crystal; symmetry; theory; ionization energy [eV]
SnZn₂S₄(100) slab; No. 11; ML-r²SCAN+rVV10; 6.53